RT ML-estimated characteristic Debye temperature of Ni0.595Eu0.255Cr2Se4: 303 K
RT ML-estimated refractive index of Cl3H4MgN: 1.6